crystal  method  remark  hole barrier from the first layer into the second [eV]
CdS0.875Se0.125/Al0.5Ga0.5As0.375Sb0.625 on Ge(110)  ML-HSE06 + spin-orbit coupling  this method failed a lab check  -1.81
AlSb0.3125P0.6875–GaP heterointerface, pseudomorphic on AlAs(001)  ML-HSE06 + spin-orbit coupling  this method failed a lab check  0.10
CdTe0.625Se0.375–Mg0.4375Cd0.5625Te heterointerface, pseudomorphic on In0.0625Al0.9375Sb(001)  ML-HSE06 + spin-orbit coupling  this method failed a lab check  0.05
In0.1875Ga0.8125As0.5625P0.4375–In0.125Al0.875P0.875Sb0.125 heterointerface, pseudomorphic on GaAs(001)  ML-HSE06 + spin-orbit coupling  this method failed a lab check  0.37
Al0.0625Ga0.9375As0.5625Sb0.4375/In0.125Al0.8125Ga0.0625P on GaAs(001)  ML-HSE06 + spin-orbit coupling  this method failed a lab check  1.41
Hg0.25Zn0.25Mg0.5S/In0.1875Ga0.8125As0.25P0.75 on GaAs(110)  ML-HSE06 + spin-orbit coupling  this method failed a lab check  -1.37
Ga0.875In0.125Sb–Cd0.9375Mg0.0625S0.75Te0.25 heterointerface, pseudomorphic on InP0.5625Sb0.4375(001)  ML-HSE06 + spin-orbit coupling  this method failed a lab check  1.29
Al0.5Ga0.5Sb/AlAs0.5Sb0.5 on Al0.5Ga0.5Sb(001)  ML-HSE06 + spin-orbit coupling  this method failed a lab check  0.35